Estimates for ideal, clean interfaces

ML-predicted r2SCAN+rVV10 predicts that Au(111) on Ta2B(101) (CuAl2 structure) (remark: this method has passed no lab check, and failed one on pairs that react) has a work of separation of 3.5 J/m².
ML-predicted r2SCAN+rVV10 gives V3S(110)/V3Si(100) a work of separation of 3.9 J/m².
ML-predicted r2SCAN+rVV10 predicts that P63/mmc Mg(0001) on P42/nmc ZrO2(101) (remark: this method failed a lab check: work of separation) has a work of separation of 0.8 J/m².
ML-predicted r2SCAN+rVV10 gives HgIn(11-20)/Zr2InN(0001) a work of separation of 2.9 J/m².
ML-predicted r2SCAN+rVV10 gives TmAu(100)/Pt2Ge3(201) a work of separation of 3.3 J/m².
ML-predicted r2SCAN+rVV10 gives P63/mmc Co(10-10) on R-3m CdCl2(0001) (remark: this method failed a lab check: work of separation) a work of separation of 0.5 J/m².
ML-predicted r2SCAN+rVV10 predicts that P63/mmc Ho(10-10) on Ibam Ba2ZnAs2(010) (remark: this method failed a lab check: work of separation) has a work of separation of 1.1 J/m².
ML-predicted r2SCAN+rVV10 gives Ta3Al2C(100)/YNi2(100) a work of separation of 4.2 J/m².
ML-predicted r2SCAN+rVV10 gives P6/mmm YbSi2(11-21) on I4/m Ti5Se4(100) a work of separation of 1.3 J/m².
ML-predicted r2SCAN+rVV10 gives CuPd(110) bonded to scheelite-type LiYF4(112) (remark: this method failed a lab check: a work of adhesion's change between two substrates) a work of separation of 0.5 J/m².
ML-predicted r2SCAN+rVV10 predicts that Li(111)/Th(111) has a work of separation of 1.3 J/m².
ML-predicted r2SCAN+rVV10 predicts that Pm-3m LaZn(110) on Ama2 Sr2GeSe4(010) (remark: this method failed a lab check: work of separation) has a work of separation of 1.2 J/m².